These calculated values have been blurred a little, so none is exact

According to approximate HSE06, the Al_Si-Li_i pair in Si-I has a pair binding energy at total charge 0 of 0.11 eV.

At the approximate HSE06 level, a nearest-neighbor pair of a nitrogen atom occupying an oxygen site and a Ge_Al substitution in α-Al2O3 shows a binding energy (positive if they attract) (Ge_Al(+1) + N_O(+1) → Ge_Al–N_O(+2)) of -0.2 eV.

According to approximate HSE06, the Si_In-Si_In pair in zinc-blende InP has a binding energy of the neutral pair of -0.06 eV.

At the approximate HSE06 level, the Be_Si-Be_Si complex in 4H-SiC (remark: Be_Si–Be_Si can rearrange into a lower defect) shows a binding energy (positive if they attract) (Be_Si(-1) + Be_Si(0) → Be_Si–Be_Si(-1)) of 0.24 eV.

According to approximate HSE06, aluminum replacing a hafnium atom next to yttrium on the hafnium site in o-HfO2 (Pca21) (remark: the host may rearrange around Al_Hf–Y_Hf(+2); the host may rearrange around Al_Hf(+1); the host may rearrange around Y_Hf(+1)) has a binding energy of the +2 complex of 1.28 eV.

According to approximate HSE06, Mg on C's site next to Si on C's site in cubic diamond (C) has a complex binding energy for total charge -1 of 0.9 eV.

At the approximate HSE06 level, calcium in place of one gallium atom paired with lithium at a gallium site in wurtzite GaN (P63mc) shows a fixed-charge binding energy (q = -3) of -0.72 eV.

At the approximate HSE06 level, the F_O-S_O complex in monoclinic Ga2O3 shows a complex binding energy for total charge +1 of 0.33 eV.